Estimated by a model fitted to DFT

trigonal nickel ditelluride (0001) deposited on orthorhombic nickel monoboride (010) | estimated r2SCAN+rVV10 | work of separation: 1.27 J/m²
tetragonal VNi3(112) deposited on rhombohedral RbNdO2(10-14) | estimated r2SCAN+rVV10 (remark: this method failed a lab check: work of separation) | work of separation: 1.24 J/m²